Estimates, from a fitted model

Table. ML-estimated forbidden gap [eV].
AlInSe3 2.33
BaCuLaS3 [Pnma] 2.35
GaP0.7Sb0.3 1.71
O11Pb4Tm2 [C2/c] 2.12
Ta0.7Hf0.3N0.5O1.5 2.29
BiLiPbS3 0.93
Lu(AlS2)3 3.26
P3S6Sn 2.28
Na0.06Ni0.94O 3.81
Na0.4K0.6Ag2PS4 2.89
Na2La2Cd3Si2S11 3.24
Cs2O16Se3Te3 3.17
Ba0.92Sr0.08Si2 1.25
NaSn0.94Si0.06AsS4 2.19
KLa0.98Gd0.02Se2 3.17
CoI3O9 3.08
Al1.18Ag0.82Se2.7 2.46
CrNiO4Pr 2.72
SrHfHg2Pt2Se7 1.08
Lu3NbSe7 [Fm-3m] 0.82
H10Ni2O20P4Zn3 5.03
DyCa0.75Au0.25Cl6 2.58
MgZn0.03Cd3.97S5 2.86
NaInTe0.1Se1.9 2.54
Al6BrCa9N13 3.50
Se0.99Te0.01Zn 2.63
Cl4I2K2Sn 2.35
I2S4 2.14
Cd2Na2S3 2.68
Be0.2Zn0.8O 3.88
PrPSe4 2.00
LiMnAsO4 (lithium manganese arsenate) [Pnma] 3.85